Predictions of a model fitted to DFT for known or invented materials

formula	symmetry	system	theory	result
Ir	Fm-3m	silicon dissolved at low concentration	ML-r²SCAN	heat of solution ΔH_sol from the pure element -0.43 eV
Yb4Zr3SnO14	Pnn2	-	ML-r2SCAN, quasi-harmonic to first order	mean linear thermal expansion coefficient at 300 K from r2SCAN 7.7 ppm/°C